Surrogate-model predictions

compound & space group & system & functional & result \\
\hline
zinc oxide & - & complex of zinc-site boron and zinc-site magnesium & ML-HSE06 & binding energy (> 0 is attractive) for B_Zn• + Mg_Zn× ⇌ (B_Zn-Mg_Zn)• 0.04 eV \\
baddeleyite-type hafnium oxide & - & Ca_Hf-Ca_Hf pair & ML-HSE06 & binding energy (> 0 is attractive) for EF at the CBM -0.78 eV \\
alpha-quartz silica & - & V_O-Fe_i pair & surrogate HSE06 & binding energy (> 0 is attractive) for V_O•• + Fe_i•• ⇌ (V_O-Fe_i)•••• -2.51 eV \\
α-Al2O3 & R-3c & Na on Al's site next to interstitial O & surrogate HSE06 & binding energy (> 0 is attractive) for Na_Al′′ + O_i× ⇌ (Na_Al-O_i)′′ 0.7 eV \\
monoclinic ZrO2 & P21/c & Ga on Zr's site next to interstitial Ni & ML-predicted HSE06 & binding energy (> 0 is attractive) for Ga_Zr′ + Ni_i× ⇌ (Ga_Zr-Ni_i)′ 0.77 eV \\
C & Fd-3m & B on C's site next to Ga on C's site & ML-HSE06 & binding energy (> 0 is attractive) for B_C′ + Ga_C• ⇌ (B_C-Ga_C)× 2.36 eV \\
monoclinic gallium oxide & - & Sc_Ga-O_i pair & ML-predicted HSE06 & binding energy (> 0 is attractive) for neutral pair from neutral constituents 0.37 eV \\
zincblende SiGe & - & Bi_Ge-F_i pair, chemically ordered alloy & estimated HSE06 & binding energy (> 0 is attractive) for neutral pair from neutral constituents 1.64 eV \\
ceria (CeO2) & - & P_O-C_i pair & ML-estimated HSE06 & binding energy (> 0 is attractive) for P_O′ + C_i•• ⇌ (P_O-C_i)• 1.78 eV \\
gallium arsenide & - & Ge_Ga-Hf_Ga pair & ML-predicted HSE06 & binding energy (> 0 is attractive) for neutral pair from neutral constituents -0.24 eV \\
cubic yttrium oxide & No. 206 & Ta_Y-O_i pair & estimated HSE06 & binding energy (> 0 is attractive) for EF at the CBM -0.14 eV \\
gallium nitride & - & Br_N-C_Ga pair & ML-estimated HSE06 & binding energy (> 0 is attractive) for Br_N× + C_Ga• ⇌ (Br_N-C_Ga)• 2.04 eV \\
magnesium oxide & - & Ba_Mg-Mn_Mg pair & estimated HSE06 & binding energy (> 0 is attractive) for neutral pair from neutral constituents 0.15 eV \\
c-boron nitride & - & As_B-Fe_B pair & ML-predicted HSE06 & binding energy (> 0 is attractive) for As_B• + Fe_B× ⇌ (As_B-Fe_B)• 1.52 eV \\
zincblende zinc sulfide & - & Mg_Zn-Na_Zn pair & surrogate HSE06 & binding energy (> 0 is attractive) for Mg_Zn× + Na_Zn′ ⇌ (Mg_Zn-Na_Zn)′ 0.01 eV \\
zincblende silicon carbide & - & Au_C-Bi_Si pair & estimated HSE06 & binding energy (> 0 is attractive) for Au_C× + Bi_Si• ⇌ (Au_C-Bi_Si)• 0.51 eV \\
A-lanthanum oxide & - & Sn_La-V_La pair & surrogate HSE06 & binding energy (> 0 is attractive) for Sn_La• + V_La′′′ ⇌ (Sn_La-V_La)′′ 0.66 eV \\
HZO & No. 7 & Co_i-Mn_i pair, chemically ordered alloy & ML-estimated HSE06 & binding energy (> 0 is attractive) for Co_i• + Mn_i•• ⇌ (Co_i-Mn_i)••• 0.01 eV \\
anatase titanium dioxide & - & N_O-Na_Ti pair & ML-estimated HSE06 & binding energy (> 0 is attractive) for EF at midgap 2.14 eV \\
cubic scandium oxide & No. 206 & Fe_Sc-N_O pair & ML-estimated HSE06 & binding energy (> 0 is attractive) for Fe_Sc× + N_O•••• ⇌ (Fe_Sc-N_O)•••• 0.98 eV \\
HfSiO4 & I41/amd & In on Hf's site next to Mg on Hf's site & ML-predicted HSE06 & binding energy (> 0 is attractive) for In_Hf× + Mg_Hf• ⇌ (In_Hf-Mg_Hf)• 0.49 eV \\
α-beryllium oxide & - & Mg_Be-Cu_i pair & surrogate HSE06 & binding energy (> 0 is attractive) for neutral pair from neutral constituents 0.71 eV \\
zinc-blende InP & F-43m & interstitial Cl next to interstitial vanadium (V, which isn't a vacancy) & surrogate HSE06 & binding energy (> 0 is attractive) for Cl_i• + vanadium_i• ⇌ (Cl_i-vanadium_i)•• 0.85 eV \\
zircon (ZrSiO4) & - & Sn_Si-Sr_Si pair & ML-predicted HSE06 & binding energy (> 0 is attractive) for Sn_Si× + Sr_Si× ⇌ (Sn_Si-Sr_Si)× 0.31 eV \\
rutile tin dioxide & No. 136 & Si_O-Sr_Sn pair & ML-predicted HSE06 & binding energy (> 0 is attractive) for neutral pair from neutral constituents 5.02 eV \\
β-Si3N4 & P63/m & Ge on Si's site next to Zn on Si's site & surrogate HSE06 & binding energy (> 0 is attractive) for EF at the CBM -1.45 eV \\
alpha-quartz germanium dioxide & - & Cu_Ge-F_O pair & ML-HSE06 & binding energy (> 0 is attractive) for Cu_Ge′′ + F_O• ⇌ (Cu_Ge-F_O)′ 2.9 eV \\
sinoite (disilicon dinitride oxide) & - & C_N-Nb_Si pair & ML-predicted HSE06 & binding energy (> 0 is attractive) for EF at midgap 1.39 eV \\
2H-WSe2 & P63/mmc & Al on W's site next to Nb on W's site & surrogate HSE06 & binding energy (> 0 is attractive) for Al_W× + Nb_W′ + h⁺ ⇌ (Al_W-Nb_W)× 0.26 eV \\
molybdenite (molybdenum disulfide) & No. 194 & Ba_Mo-Mo_S pair & ML-HSE06 & binding energy (> 0 is attractive) for neutral pair from neutral constituents 1.22 eV \\
CuAu-type InGaAs2 & - & Al_In-Na_In pair, chemically ordered alloy & ML-HSE06 & binding energy (> 0 is attractive) for Al_In× + Na_In× ⇌ (Al_In-Na_In)× 0.08 eV \\
zinc-blende CdTe & F-43m & interstitial K next to interstitial N & ML-predicted HSE06 & binding energy (> 0 is attractive) for EF at the VBM -0.03 eV \\